Machine-learning estimates, not calculations

{"formula": "baddeleyite-type HfO2", "case": "Sr_Hf-As_O", "xc": "ML-estimated HSE06 hybrid DFT", "remark": "shallow levels aren't counted", "Ec − ε(2-/3-) [eV]": 2.51}
{"formula": "zinc-blende InP", "sg": "F-43m", "case": "Li on In's site next to S on P's site", "xc": "estimated HSE06 hybrid DFT", "remark": "shallow levels aren't counted", "Ec − ε(0/-) [eV]": 1.26}
{"formula": "monoclinic ZrO2", "sg": "P21/c, No. 14", "case": "pair made of vanadium in an interstitial position and Fe in an interstitial position", "xc": "estimated HSE06 hybrid DFT", "remark": "shallow levels aren't counted", "Ec − ε(0/-) [eV]": 0.52}
{"formula": "4H-SiC", "case": "F_Si-F_C", "xc": "ML-estimated HSE06 hybrid DFT", "remark": "shallow levels aren't counted", "Ec − ε(3+/2+) [eV]": 2.75}
{"formula": "β-Si3N4", "case": "Sr_Si-Al_Si", "xc": "surrogate HSE06 hybrid DFT", "remark": "shallow levels aren't counted", "Ec − ε(+/0) [eV]": 5.15}
{"formula": "hafnon (HfSiO4)", "case": "Vac_Hf-Re_Hf", "xc": "ML-HSE06 hybrid DFT", "remark": "shallow levels aren't counted", "Ec − ε(6-/7-) [eV]": 0.07}
{"formula": "BN", "sg": "F-43m, No. 216", "case": "Si_B-Ge_B", "xc": "ML-estimated HSE06 hybrid DFT", "remark": "shallow levels aren't counted", "Ec − ε(2+/0) [eV]": 1.29}
{"formula": "C-type Sc2O3", "case": "Ti_Sc-B_Sc", "xc": "ML-estimated HSE06 hybrid DFT", "remark": "shallow levels aren't counted", "Ec − ε(2+/+) [eV]": 5.22}
{"formula": "MgO", "sg": "Fm-3m", "case": "Re on Mg's site next to interstitial Na", "xc": "ML-HSE06 hybrid DFT", "remark": "shallow levels aren't counted", "Ec − ε(+/0) [eV]": 1.22}
{"formula": "Si2N2O", "sg": "Cmc21, No. 36", "case": "Vac_N-Mg_Si", "xc": "ML-HSE06 hybrid DFT", "remark": "shallow levels aren't counted", "Ec − ε(-/2-) [eV]": 1.44}
{"formula": "sapphire (Al2O3)", "case": "Li_Al-I_O", "xc": "ML-HSE06 hybrid DFT", "remark": "shallow levels aren't counted", "Ec − ε(+/-) [eV]": 6.03}
{"formula": "w-AlN", "case": "K_i-H_i", "xc": "estimated HSE06 hybrid DFT", "remark": "shallow levels aren't counted", "Ec − ε(2+/0) [eV]": 2.95}
{"formula": "monoclinic Ga2O3", "case": "Li_i-Sr_Ga", "xc": "surrogate HSE06 hybrid DFT", "remark": "shallow levels aren't counted", "Ec − ε(+/0) [eV]": 3.56}